These calculated values have been blurred a little, so none is exact

- ZrHfO4 (Pc), complex formed by aluminum on the zirconium site and tungsten on the hafnium site, an ordered alloy: approximate HSE06 hybrid DFT E_c − ε(0/-) 1.88 eV